Calculated results with some random noise added

[approximate r2SCAN] SiO2, Zr_int [+2], α-quartz, unpaired electrons: 2: migration barrier (along [0 0 1]) = 0.27 eV
[approximate HSE06] C (space group Fd-3m), Ge in place of one C atom next to P on the C site: binding energy of the +1 complex = -1.63 eV
[approximate HSE06] zinc-blende ZnSe (space group F-43m), V_Zn vacancy (remark: the host may rearrange around v_Zn(+1)): transition level above valence band (+1/0) = 0.53 eV
[approximate HSE06] bulk hexagonal BN, C-on-B substitution and C on the B sublattice side by side: transition level below conduction band (+2/+1) = 3.27 eV
[approximate HSE06] 4H-SiC, nearest-neighbor pair of sulfur in place of one carbon atom and germanium replacing a silicon atom: +2/+1 level below the conduction band minimum = 1.06 eV
[approximate HSE06] monoclinic ZrO2 (space group P21/c), Al at a Zr site next to a Ca_Zr substitution (remark: the host may rearrange around Al_Zr–Ca_Zr(-1); the host may rearrange around Ca_Zr(0)): binding energy of the complex formed via Al_Zr(-1) + Ca_Zr(0) → Al_Zr–Ca_Zr(-1) = 1.57 eV
[approximate r2SCAN] zinc-blende GaAs, 0 state of O_int: long-range migration barrier (in all three dimensions) = 1.59 eV
[approximate HSE06] monoclinic HfO2, Lu substituting for Hf paired with Nb at a site normally held by Hf at nearest-neighbour distance: neutral-state association energy = 3.25 eV
[approximate HSE06] wurtzite GaN, P_N-V_N pair: position of the +1/0 level above the VBM = 2.67 eV
[approximate HSE06] hexagonal La2O3, Hf on La's site next to Si on La's site (remark: the host may rearrange around Hf_La–Si_La(0)): charge-conserving binding energy for Hf_La(+1) + Si_La(-1) → Hf_La–Si_La(0) = 0.41 eV
[approximate HSE06] β-gallium sesquioxide, interstitial vanadium diffusion, +3 charge state, unpaired electrons: 2 (remark: In r2SCAN a form with the displaced host atom further from the guest, or the host further rearranged, lies up to 0.2 eV below the lowest compact form): migration barrier Em in the [0 0 1] direction = 0.81 eV
[approximate HSE06] silicon, chlorine atom at an interstitial site beside carbon substituting for silicon (remark: the host may rearrange around C_Si–Cl_i(0)): binding energy (positive if they attract) (C_Si(0) + Cl_i(0) → C_Si–Cl_i(0)) = 0.53 eV